{"compound": "GaSe(0001) (P-6m2) grown on HfO2(001) (P42/nmc)", "method": "ML-r2SCAN+rVV10 with HSE06 band edges", "valence offset (film less substrate) [eV]": 3.5}
{"compound": "TlBr(110) (Pm-3m) grown on SnO2(100) (P42/mnm)", "method": "ML-r2SCAN+rVV10 with HSE06 band edges", "valence offset (film less substrate) [eV]": 2.1}